Task: estimate the ML-r2SCAN+rVV10 result for CsBi2Br7 (P-1).
Answer: electron effective mass 1.40 electron masses

Task: estimate the ML-r2SCAN meta-GGA result for Zn5SeO4 (P3m1).
Answer: electron effective mass 0.181 electron masses

Q: What does ML-r2SCAN+rVV10 give for NaPa2VCdCl12 (P-31c)?
A: The electron effective mass is 14.9 electron masses.

Q: What does ML-r2SCAN+rVV10 give for ordered Mg0.5Zn0.5Se (Pna21)?
A: The electron effective mass is 0.184 electron masses.

Q: What does ML-r2SCAN meta-GGA give for RbCr2RhO8 (C2/m)?
A: The electron effective mass is 1.87 electron masses.

Task: estimate the ML-r2SCAN+rVV10 result for PbLaO2Cl (I4mm).
Answer: electron effective mass 0.54 electron masses

Task: estimate the ML-r2SCAN meta-GGA result for SrPr4SnPt2O10 (P4/mbm).
Answer: electron effective mass 0.88 electron masses

Task: estimate the ML-r2SCAN+rVV10 result for Al3AsS3 (Pc).
Answer: electron effective mass 0.44 electron masses